{"compound": "V₂O₅(001) covered by Al₃Sc(111)", "method": "ML-r2SCAN+rVV10", "remark": "this method failed a lab check", "interface separation energy [J/m^2]": 2.56}
{"compound": "Ta", "space_group": "Im3̄m, No. 229", "system": "Ga as a dilute alloying solute", "method": "ML-r²SCAN", "solution energy referenced to the solute's elemental chemical potential [eV]": -0.40}
{"compound": "P3 S1 Ti4", "space_group": "P321, No. 150", "method": "ML-r²SCAN", "plasma frequency [eV]": 2.81}
{"compound": "1L-h-BN/Sc(101̄0)", "method": "ML-r2SCAN+rVV10 with HSE06 band edges", "remark": "this method failed a lab check", "Schottky barrier to the conduction band [eV]": 1.56}
{"compound": "P63/mmc Pr(0001) on I4/mcm CsN3(110)", "method": "ML-r2SCAN+rVV10 with HSE06 band edges", "remark": "this method failed a lab check; 4f levels left out", "Schottky barrier to the conduction band [eV]": 1.29}
{"compound": "O4 Rb5 Y1", "space_group": "Pmmn, No. 59", "method": "ML-r²SCAN", "electron effective mass m* [m_e]": 0.49}
{"compound": "stack with a mixed oxide of silicon (50%) and germanium (50%) between amorphous SiO₂ and amorphous HfO₂", "method": "ML-r²SCAN", "remark": "a learned potential made the glass; this method failed a lab check; the HfO2 is largely crystalline", "Vth change [V]": -0.112}
{"compound": "Pm-3m Sr3SnO(110) on Fm-3m SrS(100)", "method": "ML-r2SCAN+rVV10 with HSE06 band edges", "remark": "this method failed a lab check", "Schottky barrier to the conduction band [eV]": 0.23}
{"compound": "Sr5P8", "space_group": "C2/m", "system": "N on P's site, in the growth that favours it most", "method": "ML-r2SCAN with HSE06 band edges", "remark": "further charges may be stable", "midgap formation energy [eV]": 1.39}
{"compound": "Pd(111) on SrHfO3(001) (orthorhombic perovskite structure)", "method": "ML-r2SCAN+rVV10", "remark": "this method failed a lab check", "interface separation energy [J/m^2]": 1.41}
{"compound": "Pt1 S1 Sn1", "space_group": "P2₁3, No. 198", "system": "(100) face", "method": "ML-r²SCAN", "ionization energy [eV]": 5.22}
{"compound": "cubic Cu₂O(111)/rhombohedral MgAl₂Se₄(0001), fit 2", "method": "ML-r2SCAN+rVV10 with HSE06 band edges", "ΔE_v (Cu₂O relative to MgAl₂Se₄) [eV]": 0.67}
{"compound": "As1 Nb1 O5", "space_group": "P2₁2₁2₁, No. 19", "system": "(001) face", "method": "ML-r²SCAN", "ionization energy [eV]": 8.82}
{"compound": "a-Nb₀.₆Sc₀.₄O₂.₁ on InP", "method": "ML-r2SCAN with hybrid band edges", "remark": "a learned potential made the glass; this method failed a lab check", "electron barrier height [eV]": 1.62}
{"compound": "AlPSb (68.75% Sb)/AlGaSb (31.25% Al) interface, pseudomorphic on In₀.₆₂₅Al₀.₃₇₅As(001)", "method": "ML-HSE06 + SOC", "remark": "this method failed a lab check", "ΔE_c (Al₀.₃₁₂₅Ga₀.₆₈₇₅Sb relative to AlP₀.₃₁₂₅Sb₀.₆₈₇₅) [eV]": 0.23}
{"compound": "Sc1 Ti2 Zn2", "space_group": "C2/m, No. 12", "system": "(010) face", "method": "an ML model of the study of adsorption in HSE06 (starting from r2SCAN's structures)", "E_ad of S using HSE06 [eV]": -3.60}
{"compound": "Ag1 Ga1 Se4 Zn2", "space_group": "I4̄2m, No. 121", "system": "aluminum at the zinc position (AlZn)", "method": "ML-DD-RSH-CAM", "remark": "further charges may be stable", "(+/0) level relative to the valence band maximum [eV]": 2.38}
{"compound": "As8 In3 Mg9 Y2", "space_group": "P6̄m2, No. 187", "method": "ML-r²SCAN", "estimated band gap E_g [eV]": 0.00}
{"compound": "Tl₂AgSe₄ in bilayer form", "method": "ML-r2SCAN+rVV10", "remark": "this method failed a lab check", "separation energy per unit area [J/m^2]": 0.385}
{"compound": "B12 Th1", "space_group": "Fm3̄m, No. 225", "method": "ML-r²SCAN", "bulk modulus B [GPa]": 236}
{"compound": "B2 Ni1 O6 V1", "space_group": "P1̄, No. 2", "system": "(101̄) face", "method": "ML-r2SCAN+U", "surface energy σ [J/m^2]": 0.86}
{"compound": "Al3 Co4 Fe1 Si3", "space_group": "P3m1, No. 156", "system": "Si_Co–Co_Si double antisite, charge: 0", "method": "ML-r²SCAN", "formation energy of a pair of neighbouring anti-site defects [eV]": 1.61}
{"compound": "Ca10 Cl3 Nb9 O36 Sr5", "space_group": "Cm, No. 8", "method": "ML-r²SCAN", "high-frequency dielectric constant": 3.94}
{"compound": "Ba4 Fe3 Mo1 O12", "space_group": "Pnc2, No. 30", "method": "ML-r2SCAN+U and HSE06", "high-frequency dielectric constant": 5.74}